Approximate values from a learned model for real and hypothetical materials

Calculations on the InAs/In0.1875Ga0.8125P interface, coherently strained to (001)-oriented GaAs with ML-HSE06 + SOC (remark: this method failed a lab check) yield a CBM of In0.1875Ga0.8125P relative to InAs of 0.82 eV.
With ML-HSE06 + SOC, we obtain for the In0.625Al0.375Sb/InAs interface, coherently strained to (001)-oriented In0.5625Al0.4375P (remark: this method failed a lab check) a CBM of InAs relative to In0.625Al0.375Sb of -0.63 eV.
With ML-HSE06 + SOC, we obtain for the AlAs0.25P0.75/GaAs0.3125P0.4375Sb0.25 interface, coherently strained to (001)-oriented GaAs (remark: this method failed a lab check) a CBM of GaAs0.3125P0.4375Sb0.25 relative to AlAs0.25P0.75 of 0.55 eV.
With ML-HSE06 + SOC, we obtain for the Hg0.5Cd0.25Mg0.25Se/AlAs0.9375Sb0.0625 interface, coherently strained to (001)-oriented GaAs (remark: this method failed a lab check) a CBM of AlAs0.9375Sb0.0625 relative to Hg0.5Cd0.25Mg0.25Se of 1.13 eV.
With ML-HSE06 + SOC, we obtain for the GaAs/ZnS0.3125Se0.5Te0.1875 interface, coherently strained to (110)-oriented Al0.5Ga0.5As (remark: this method failed a lab check) a CBM of ZnS0.3125Se0.5Te0.1875 relative to GaAs of 0.07 eV.
Calculations on the GaSb/In0.4375Ga0.5625As0.25Sb0.75 interface, coherently strained to (110)-oriented InAs with ML-HSE06 + SOC (remark: this method failed a lab check) yield a CBM of In0.4375Ga0.5625As0.25Sb0.75 relative to GaSb of -0.36 eV.
With ML-HSE06 + SOC, we obtain for the In0.25Ga0.75As/Ge interface, coherently strained to (001)-oriented Si0.75Ge0.25 (remark: this method failed a lab check) a CBM of Ge relative to In0.25Ga0.75As of 0.23 eV.
Calculations on the AlAs0.9375P0.0625/Al0.8125Ga0.1875As interface, coherently strained to (001)-oriented GaAs with ML-HSE06 + SOC (remark: this method failed a lab check) yield a CBM of Al0.8125Ga0.1875As relative to AlAs0.9375P0.0625 of 0.12 eV.